Machine-learning estimates, not calculations

* α-quartz SiO2, Zn_Si-Zr_Si pair: ML-HSE06 binding energy (positive if they attract) (Zn_Si(+1) + Zr_Si(0) → Zn_Si–Zr_Si(+1)) 0.58 eV